Surrogate-model predictions

Compound & System & Method & Complex binding energy (Re_Hf[2-] + N_i[-] -> (Re_Hf-N_i)[3-], > 0 is attractive) [eV] \\
\hline
ferroelectric orthorhombic hafnium oxide & N_i-Re_Hf associate & estimated HSE06 & 0.26 \\